Approximate values from a learned model for known or invented materials

With ML-r²SCAN, quasi-harmonic to first order, we obtain for Mg2Ni2Li (space group Cmmm) a r²SCAN orientation-averaged coefficient of linear thermal expansion at 300 K of 18.4 ppm/K.
Calculations on Os(0001) on Ti-ended CaTiO3(010) (orthorhombic perovskite structure) with ML-r²SCAN+rVV10 with HSE06 band edges yield an n-type Schottky barrier height of 0.66 eV.
Calculations on Na3As11 (space group Cm) with ML-DFT (r2SCAN) yield an estimated band gap of 1.10 eV.
With ML-DFT (r2SCAN), we obtain for BiTiWO6 (space group P-31c) a free-carrier plasma frequency of 1.77 eV.
Calculations on the (110) face of Ga3LuN4 (space group I-42m) with ML-DFT (r2SCAN) yield an ionization potential (IP) of 4.81 eV.
Calculations on Sn vacancy migration in Pt5AlSn (space group P4/mmm) (path: the easiest) with ML-r²SCAN on a learned potential's paths yield an E_mig of 2.20 eV.
Calculations on Ba2SrZr2O7 (space group P21) with ML-r²SCAN, quasi-harmonic to first order yield a r²SCAN orientation-averaged coefficient of linear thermal expansion at 300 K of 9.2 ppm/K.
Calculations on a substitutional Cl impurity at the O site (ClO) in Sr2BiAlO6 (space group Fm-3m) with ML-hybrid DFT (HSE06) (remark: further charges may be stable) yield a (+/0) CTL above the VBM of 2.05 eV.
Calculations on P4/mmm TiAlN2(001) [rock salt (100)] on Cmcm Ca3VN3(001) with ML-r²SCAN+rVV10 with HSE06 band edges (remark: this method failed a lab check) yield an n-type Schottky barrier height of 0.49 eV.
With ML-DFT (r2SCAN), we obtain for the (11-20) face of NiRhP (space group P-62m) a vacuum work function of 4.81 eV.
Calculations on the In0.1875Al0.125Ga0.6875As–Ge heterointerface, (001) orientation, at the in-plane lattice constant of In0.5Ga0.5As with ML-HSE06 + SOC (remark: this method failed a lab check) yield a conduction band offset of Ge with respect to In0.1875Al0.125Ga0.6875As of -0.08 eV.
Calculations on the Cd0.625Zn0.375Se–In0.625Ga0.375As0.5P0.5 heterointerface, (001) orientation, at the in-plane lattice constant of In0.375Al0.625As with ML-HSE06 + SOC (remark: this method failed a lab check) yield a valence band offset of Zn0.375Cd0.625Se with respect to In0.625Ga0.375As0.5P0.5 of -0.57 eV.
With ML-DFT (r2SCAN), we obtain for the (001) face of Y2Zr3Zn2 (space group I4/mmm) an energy of adsorption of OH (r²SCAN meta-GGA) of -2.19 eV.
Calculations on CaB2TeO6 (space group Cc) with ML-DFT (r2SCAN) yield a static dielectric constant κ of 10.7.
Calculations on the In0.875Al0.125As0.8125Sb0.1875–Ga0.6875In0.3125Sb heterointerface, (001) orientation, at the in-plane lattice constant of InAs with ML-HSE06 + SOC (remark: this method failed a lab check) yield a conduction band offset of In0.3125Ga0.6875Sb with respect to In0.875Al0.125As0.8125Sb0.1875 of 0.61 eV.
Calculations on the (112) face of Cs2KYBr4Cl2 (space group I4/mmm) with ML-r²SCAN+rVV10 yield a γ_surf of 0.24 J/m^2.
With ML-DFT (PBEsol), we obtain for CoNiAgPd2 (space group P4/mbm) a modulus of rigidity (G) of 64 GPa.
Calculations on the (100) face of NiGaAl4 (space group I4_1/amd) with ML-DFT (r2SCAN) yield a γ_surf of 1.39 J/m^2.
With ML-r²SCAN with HSE06 band edges, we obtain for a substitutional Si impurity at the Al site (SiAl) in ordered Ga0.25Al0.75N (space group Pmn2_1) (in the growth regime where the defect forms most readily) (remark: further charges may be stable) an E_form (EF at midgap) of -0.20 eV.
Calculations on Tl2CaTe2 (space group R-3m) with ML-hybrid DFT (HSE06) yield an estimated band gap of 1.17 eV.
Calculations on Na2RbPaSe4 (space group P2/m) with ML-hybrid DFT (HSE06) yield an estimated band gap of 2.17 eV.
With ML-DFT (r2SCAN), we obtain for TlEr2Cu3S5 (space group P4_2/m) (remark: 4f levels left out) an estimated band gap of 1.58 eV.
Calculations on K2PtCl4(100)/SnSe2(0001) with ML-r²SCAN+rVV10 (remark: this method failed a lab check) yield a work per unit area to separate the interface into two free surfaces of 0.18 J/m^2.
Calculations on non-crystalline Sc–P–Hf–O (16.6 at.% Sc, 13.9 at.% P, 3.4 at.% Hf and 66.2 at.% O) with ML-DFT (r2SCAN) (remark: a learned potential made the glass) yield a static dielectric constant ε0 of 10.9.
Calculations on non-crystalline Si–Nb–O–N (27.1 at.% Si, 9 at.% Nb, 38.3 at.% O and 25.6 at.% N) with ML-r²SCAN+rVV10 (remark: a learned potential made the glass) yield a mass per unit volume of 3.34 g/cm³.
With ML-r²SCAN+rVV10, we obtain for Li3NbO4(100)/BeO(10-10) (remark: this method failed a lab check) a work per unit area to separate the interface into two free surfaces of 0.94 J/m^2.
Calculations on YZnSbO (space group P4/nmm) with ML-DFT (r2SCAN) yield an optical dielectric constant calculated with r2SCAN of 10.4.
Calculations on the Ga0.8125Al0.1875As–AlP0.4375As0.5625 heterointerface, (001) orientation, at the in-plane lattice constant of In0.0625Al0.9375P with ML-HSE06 + SOC (remark: this method failed a lab check) yield a conduction band offset of AlAs0.5625P0.4375 with respect to Al0.1875Ga0.8125As of -0.48 eV.
Calculations on Fm-3m Pt(100) on I4/mmm TiAl3(001) with ML-r²SCAN+rVV10 (remark: this method failed a lab check) yield a work per unit area to separate the interface into two free surfaces of 6.27 J/m^2.
With ML-DFT (r2SCAN), we obtain for W4IrB4 (space group Immm) a modulus of rigidity (G) of 196 GPa.
Calculations on a substitutional Al impurity at the Zn site (AlZn) in ZnInCrSe4 (space group Imma) with ML-r²SCAN with HSE06 band edges (remark: further charges may be stable) yield a (0/-) CTL above the VBM of 1.60 eV.
With an ML model of a dielectric-dependent hybrid + SOC, we obtain for La0.5Bi0.5Al0.75Sc0.25O3/Ba0.5Ca0.5TiO3 on BaTiO3(001) (remark: this method failed a lab check) a conduction band offset of Ba0.5Ca0.5TiO3 with respect to La0.5Bi0.5Al0.75Sc0.25O3 of -1.05 eV.